| compound | functional | remark | hole barrier from SrHf0.5Ge0.5O3 into Sr0.5Ca0.5Zr0.75Ti0.25O3 [eV] |
|---|---|---|---|
| interface of SrHfxGe1−xO3 (x = 0.5) with Sr0.5Ca0.5Zr0.75Ti0.25O3 (substrate: PbSnO3(001)) | an ML model of a dielectric-dependent hybrid + SOC | this method failed a lab check | -0.10 |